A fitted model's guesses for materials that may not exist.

We ran ML-r²SCAN on a learned potential's paths on Zn migration by the vacancy mechanism in ZnBr2 (Fm-3m) (charge: 2, path: the easiest) and found that its migration barrier is 0.62 eV.

When Zn interstitial migration in Hg1 Se8 Zn7 (F-43m, cubic) (ion charge: 2, path: the easiest) is calculated with ML-HSE06 on a learned potential's paths, the migration barrier is 0.76 eV.